Learned estimates of DFT results for real and hypothetical materials (not first-principles results):

Calculations on the Au host with Zn solute at T = 550 K with ML-r²SCAN yield an intergranular segregation free energy of -0.18 eV.